ML estimates for known or invented materials (not simulated directly):

When Nb₂Sn₃Sr₄O₁₅ (space group #166) is calculated with ML-DFT (r2SCAN), the splitting between the lowest and second-lowest conduction bands is 0.05 eV.
We ran ML-r²SCAN+rVV10 on C20H34Ru4O18Np2 (space group P-1) and found that its splitting between the lowest and second-lowest conduction bands is 0.02 eV.
We ran ML-DFT (r2SCAN) on Sr3H5Cl (space group F222) and found that its splitting between the lowest and second-lowest conduction bands is 0.19 eV.
We ran ML-r²SCAN+rVV10 on C₈H₁₂Cl₂O₃ (space group #2) and found that its splitting between the lowest and second-lowest conduction bands is 0.06 eV.